ML estimates for possibly hypothetical materials (not first-principles results).

La2SiO2N2 (Pnma, No. 62)
functional: ML-DFT (PBEsol)
predicted energy gap: 2.00 eV

NbGa3FeSnRh (Amm2, No. 38), V_Sn^{×} center, Sn-rich
functional: ML-DFT (r2SCAN)
formation enthalpy: 1.61 eV

LiCo(SCN)4 (P2/m, No. 10)
functional: ML-hybrid DFT (HSE06)
predicted energy gap: 1.90 eV

K2CaCl4 (Pbam, No. 55)
functional: ML-r2SCAN+rVV10
conduction-band effective mass: 0.50 mₑ

1L-h-BN in contact with Cd(10-10)
functional: ML-r2SCAN+rVV10 with HSE06 band edges
remark: this method failed a lab check
barrier height Φ_Bn: 2.71 eV

interface of β-Al0.25In0.25Ga1.5O3 with β-Al0.75Ga1.25O3, pseudomorphic on β-Al0.25In0.25Ga1.5O3(010)
functional: an ML model of a dielectric-dependent hybrid+SOC
remark: this method failed a lab check
VBO (β-Al0.25In0.25Ga1.5O3 − β-Al0.75Ga1.25O3): -0.02 eV

Ba3InP3(110) slab (Cmce, No. 64)
functional: ML-DFT (r2SCAN)
ionization potential (IP): 3.07 eV

Ni(AsO3)(O2) (P1, No. 1)
functional: ML-r2SCAN+U+rVV10 and HSE06
ε_s: 6.9

I-42d MgSiAs2(110) contacted by Cmcm SrSn(001)
functional: ML-r2SCAN+rVV10 with HSE06 band edges
remark: this method failed a lab check
barrier height Φ_Bn: 0.68 eV

Zr2CoSb2(010) slab (Pmc2_1, No. 26)
functional: ML-RPBE
RPBE-calculated carbon adsorption energy ΔE_C*: 1.99 eV

amorphous iron-zirconium-boron (76 at.% Fe, 5 at.% Zr and 19 at.% B)
functional: ML-DFT (r2SCAN)
remark: a learned potential made the glass
gravimetric density: 7.31 g/cc

La2In3As3Pd2Se5 (P6_3/mmc, No. 194)
functional: ML-DFT (r2SCAN)
G-modulus: 24.9 GPa

GdZn4GaAg4 (F-43m, No. 216)
functional: ML-DFT (r2SCAN)
B_0: 91 GPa

Cr3Ga on top of a-Al2O3
functional: ML-DFT (r2SCAN)
remark: a learned potential made the glass; this method failed a lab check
effective work function of the metal on the dielectric: 4.16 eV

amorphous ErGaO3 on GaN
functional: ML-r2SCAN with hybrid band edges
remark: a learned potential made the glass; this method failed a lab check; 4f levels left out
conduction band offset (ErGaO3 minus GaN): 0.95 eV

1L-HfSe2 in contact with Ta(110)
functional: ML-r2SCAN+rVV10 with HSE06 band edges
remark: this method failed a lab check
barrier height Φ_Bn: 0.30 eV